Calculated results with some random noise added

When a hafnium–oxygen divacancy (V_Hf–V_O) in HfO2 (space group Pca2_1) is calculated with approximate hybrid DFT (HSE06) (remark: the host may rearrange around v_Hf–v_O(+2); a lower state of v_Hf–v_O(+2) may be missing; v_Hf(0) can rearrange into a lower defect; the host may rearrange around v_Hf(0); v_Hf can rearrange into a lower defect), the binding energy for V_Hf⁰ + V_O²⁺ → (V_Hf-V_O)²⁺ (isolated defects minus complex) is 1.1 eV.